Surrogate-model predictions for known or invented materials (not calculations)

## Nb3AsO6 [P1], (01-2) slab
ML-r2SCAN+rVV10 results
surface energy σ: 0.88 J/m²